Estimated by a model fitted to DFT

ZnWO4(110) (P2/c) deposited on Al5C3N(0001) (P63/mmc)
functional: ML-predicted r²SCAN+rVV10
work of separation (WoS): 1.58 J m⁻²

P63/mmc Tc(10-10) on P63/mmc RhTe(10-10)
functional: ML-predicted r²SCAN+rVV10
work of separation (WoS): 2.52 J m⁻²